Surrogate-model predictions

surrogate r²SCAN+rVV10 predicts that P42/mnm MoO2(101) on I-42d CdSnAs2(101) (remark: this method failed a lab check: work of separation) has a work of separation of 0.66 J/m².
surrogate r²SCAN+rVV10 gives the cubic MgS(100)/cubic ScN(100) interface a work of separation of 0.51 J/m².
surrogate r²SCAN+rVV10 predicts that Fm-3m HoTe(100) on P42/mnm TiO2(100) (remark: this method failed a lab check: work of separation) has a work of separation of 1.07 J/m².
surrogate r²SCAN+rVV10 gives the tetragonal NbP(103)/cubic PbTe(100) interface (remark: this method failed a lab check: work of separation) a work of separation of 0.72 J/m².